Surrogate-model predictions

Within estimated HSE06, Fe on Al's site next to O on N's site in wurtzite AlN in P63mc (remark: shallow levels aren't counted) is found to have a transition level above valence band (0/-2) of 5.42 eV. An yttrium-on-hafnium substitution paired with a nitrogen interstitial defect (Y$_{Hf}$–N$_{i}$) in monoclinic HfO$_{2}$ in P2$_{1}$/c, no. 14 was studied in surrogate HSE06 (remark: shallow levels aren't counted), where its transition level above valence band (-1/-2) equals 2.86 eV. Within ML-HSE06, a phosphorus substitutional paired with a palladium substitutional (P$_{Si}$–Pd$_{Si}$) in c-Si (remark: shallow levels aren't counted) is found to have a transition level above valence band (+1/0) of 0.55 eV. Al on Si's site next to Li on C's site in 4H-SiC in P63mc was studied in ML-estimated HSE06 (remark: shallow levels aren't counted), where its transition level above valence band (+1/0) equals 1.03 eV.